Estimates, from a fitted model

Columns: ML-estimated Debye characteristic temperature [K]; ML-estimated mean atomic volume [Å³]; ML-estimated Young modulus [gigapascals]
AsH<sub>6</sub>Li<sub>2</sub>O<sub>6</sub> = 403 9.54 38
Ba<sub>3</sub>BeNb<sub>2</sub>O<sub>9</sub> = 429 13.66 190
Rb<sub>2</sub>S<sub>3</sub>Sn = 165 32.1 20
B<sub>6</sub>Cs = 712 11.55 260
LaCo5Ge2 = 341 14.53 150
N<sub>7</sub>Re<sub>3</sub> = 389 12.05 220
FeAgSe (P21/c) = 207 18.43 63
In<sub>6</sub>V<sub>6</sub>Y = 352 18.41 160
Ir3SiTb (Pm-3m) = 304 16.03 250
AsNaNi = 257 18.18 58
Ir<sub>2</sub>Rh<sub>15</sub>Se<sub>15</sub> = 270 17.01 130
Au<sub>4</sub>Cr<sub>8</sub>GdSi = 296 15.69 150
CeCo2Ru = 219 15.20 100
Ge<sub>2</sub>Ir<sub>3</sub>Nd (P6/mmm, no. 191) = 338 17.14 240
NbSnPt2 (Fm-3m) = 153 16.97 110
Na<sub>6</sub>PdS<sub>4</sub> = 301 21.7 44